Approximate values from a learned model for materials that may not exist (not calculations)

BaSi₂O₅ (100)/NaCl (100) | ML-r2SCAN+rVV10 (remark: this method failed a lab check) | work of separation 0.37 J/m²
CaPtO₃ (010)/tetragonal PbTiO₃ (100) | ML-r2SCAN+rVV10 (remark: this method failed a lab check) | work of separation 2.22 J/m²